| Compound | Space group | Method | Plasma frequency [eV] |
|---|---|---|---|
| Ti2W5 | R-3m | ML-r2SCAN | 5.42 |
| monoclinic Ca$_{2}$IrGa$_{2}$ | C2/m | ML-r2SCAN | 3.18 |
| tetragonal Sc$_{7}$Fe$_{4}$Si$_{2}$AgMo$_{2}$ | P4mm | ML-r2SCAN | 2.41 |
| rhombohedral Zr$_{3}$Hf$_{4}$KN$_{8}$ | R$\bar{3}$m | ML-r2SCAN | 5.25 |